# Neural-network predictions for known or invented materials (not calculations)

junction between SrSnO₃ and LaScO₃ grown on KTa₀.₅Nb₀.₅O₃(001) by an ML model of a dielectric-dependent hybrid with spin–orbit coupling (remark: this method failed a lab check) -> electron barrier from the first layer into the second 2.47 eV